# A fitted model's guesses for materials that may not exist (not calculations)

[ML-r2SCAN+rVV10] Ni2BaSb2 [I4/mmm]: predicted energy gap = 0.00 eV
[ML-r2SCAN meta-GGA] Sc2ZnYSi [P4/nmm]: predicted energy gap = 0.00 eV
[ML-r2SCAN+U] Ga2Ni2O5 [Cmcm]: predicted energy gap = 2.18 eV
[ML-r2SCAN meta-GGA] Ag8In8Nb8YSr [R-3m]: predicted energy gap = 0.00 eV
[ML-r2SCAN meta-GGA] Ir5Rb2O10 [P2_1/m]: predicted energy gap = 0.00 eV
[ML-r2SCAN meta-GGA] SrAgGa2Si [Imm2]: predicted energy gap = 0.00 eV
[ML-r2SCAN meta-GGA] PdNiHf2 [C2/m]: predicted energy gap = 0.00 eV
[ML-r2SCAN meta-GGA] Co8Sc3N16 [P6_3/mmc]: predicted energy gap = 0.00 eV
[ML-OFR2] PtRuBi2 [P-3m1]: predicted energy gap = 0.00 eV
[ML-r2SCAN+rVV10] MgAgCsTe2 [Cmme]: predicted energy gap = 2.36 eV
[ML-r2SCAN+U] NiCo3V3TaO18 [P-1]: predicted energy gap = 0.67 eV
[ML-rev-vdW-DF2] Hg2CdMg2Se5 [R-3c]: predicted energy gap = 0.07 eV